Estimated by a model fitted to DFT

When the strontium–tungsten complex (Sr_{Hf}–W_{Hf}) in HfO2 [Pca21, #29] is calculated with ML-HSE06 hybrid DFT, the binding energy (positive if they attract) (Sr_Hf(-2) + W_Hf(+2) → Sr_Hf–W_Hf(0)) is 1.06 eV. When the tin–nitrogen complex (Sn_{Si}–N_{i}) in 4H-SiC is calculated with ML-estimated HSE06 hybrid DFT (remark: shallow levels aren't counted), the transition level above valence band (+2/+1) is 0.13 eV.